Estimates for ideal, clean interfaces

| Compound | Method | Remark | Work of separation W$_{sep}$ [J m-2] |
|---|---|---|---|
| Pnma SrNbO$_3$(010) on a Pm$\bar{3}$m SrTiO$_3$(100) substrate | estimated r2SCAN+rVV10 | this method failed a lab check: work of separation | 3.3 |
| Pm-3m ScPt(111) on Pbcn W2C(010) | estimated r2SCAN+rVV10 | - | 3.8 |
| Pmn2$_1$ AgCu$_2$PS$_4$(010) on a Cmc2$_1$ K$_2$Se$_3$(110) substrate | estimated r2SCAN+rVV10 | - | 0.5 |
| P4mm BaTiO$_3$(110) on a Fm$\bar{3}$m NaCl(100) substrate | estimated r2SCAN+rVV10 | - | 0.5 |
| Fm$\bar{3}$m NdSe(100) on a P4/nmm PrOCl(001) substrate | estimated r2SCAN+rVV10 | this method failed a lab check: work of separation | 0.8 |
| C2/m Ni$_3$Sn$_4$(001) on a C2/m Nb$_6$C$_5$(11$\bar{1}$) substrate | estimated r2SCAN+rVV10 | - | 2.8 |
| P4/mbm YB$_4$(100) on a P6$_3$/mmc Ti$_3$AlC$_2$(0001) substrate | estimated r2SCAN+rVV10 | - | 3.1 |
| Im$\bar{3}$m W(110) on a Pnma PdGe(101) substrate | estimated r2SCAN+rVV10 | - | 3.7 |
| P4/mmm NbIr(101) on P3121 GeO2(10-11) | estimated r2SCAN+rVV10 | this method failed a lab check: work of separation | 2.7 |
| Fm-3m ErAs(100) on Pnnm CuSe2(101) | estimated r2SCAN+rVV10 | - | 0.9 |
| Ba(110) on Ca-ended CaTiO3(010) (orthorhombic perovskite structure) | estimated r2SCAN+rVV10 | this method failed a lab check: a work of adhesion's change between two substrates | 0.5 |
| P6$_3$/mmc Ti$_3$AlC$_2$(0001) on a Pna2$_1$ CdP$_2$(100) substrate | estimated r2SCAN+rVV10 | this method failed a lab check: work of separation | 2.5 |